To the reader: each result here is what a machine-learned model estimates the named functional would give, not a calculation or measurement. Some random noise has been added.

Q: What is the ML-HSE06 binding energy (cost of moving the two defects far apart, all species neutral) for an interstitial Li atom immediately neighbouring the Zr_N substitutional defect in Si2N2O (Cmc21)? A: 4.0 eV.
Checked the ML-HSE06 pairing energy (isolated neutral defects minus neutral pair, positive if bound) for Ta at a site normally held by Zn and the V_Zn defect in adjacent positions in the zinc-blende ZnSe lattice and got about 3.2 eV.
For a defect pair in 4H-SiC with N substituting for C next to a single O atom replacing C, the binding energy (separated minus paired, all defects neutral) at the ML-HSE06 level of theory is 1.5 eV.
For Br at a site normally held by O and Al at an interstitial site side by side in HfO2 (P21/c), the pair binding energy (energy of the isolated neutral defects minus that of the neutral pair) expected from ML-HSE06 is about -1.18 eV.
Within the ML-HSE06 approximation, the complex binding energy (sum of the two neutral formation energies minus that of the neutral pair) for the As_O substitutional defect and the Ti_Hf substitutional defect on neighbouring sites in HfO2 (P21/c) takes the value about 0.7 eV.
With the ML-HSE06 functional, the defect-defect binding energy for the 1NN complex of La occupying one Zr site with O at an interstitial site in ZrSiO4 (I41/amd) (remark: all defects neutral) works out to about 1.0 eV.
Note on Sb substituting for O and the C-on-O substitution side by side in Y2O3: neutral-pair binding energy (positive when the pair is more stable than its separate neutral parts) with ML-HSE06 is about 1.78 eV.
This section concerns Si substituting for O with a single Ba atom replacing Ti as its nearest neighbour in anatase TiO2 (remark: all defects neutral), whose defect-pair binding energy in ML-HSE06 is 3.3 eV.
For the complex binding energy (sum of the two neutral formation energies minus that of the neutral pair) for zinc-blende GaP with C occupying one Ga site sitting right next to the Au_Ga substitutional defect, the ML-HSE06 value is 1.8 eV.
Modelling the first-neighbour pair formed by substitutional Bi on the Mg site and the V_O defect in MgO (Fm-3m) (remark: all defects neutral) with ML-HSE06, one finds that the defect-pair binding energy is 3.0 eV.
The ML-HSE06 number for the binding energy (energy released when two neutral defects form a neutral pair) of substitutional B on the Sc site and the Zn-on-Sc substitution in adjacent positions in the Sc2O3 lattice is about 0.9 eV.
Estimated neutral binding energy (referenced to the two isolated neutral defects, positive if pairing is favoured) for C at a site normally held by S directly beside an extra Mo atom between lattice sites in zinc-blende ZnS (ML-HSE06): about 5.6 eV.
If you need the neutral-pair binding energy (positive when the pair is more stable than its separate neutral parts) for SnO2 (P42/mnm) containing a single Zr atom replacing Sn and substitutional Bi on the Sn site as nearest neighbours, ML-HSE06 gives 0.3 eV.
The ML-HSE06 prediction for the binding energy (energy released when two neutral defects form a neutral pair) of a complex of Pt on the Ga sublattice and Cl on the As sublattice at nearest-neighbour separation in InGaAs2 (P-4m2) is 0.55 eV.
For the pair stabilization energy (energy saved by combining two neutral defects into a neutral complex) for Te on the P sublattice and the B_Ga substitutional defect side by side in zinc-blende GaP, the ML-HSE06 value is 0.64 eV.
ML-HSE06 predicts the neutral-pair binding energy (positive when the pair is more stable than its separate neutral parts) for the Zn interstitial as a nearest neighbour of an interstitial Al atom in fluorite CeO2 to be 0.93 eV.
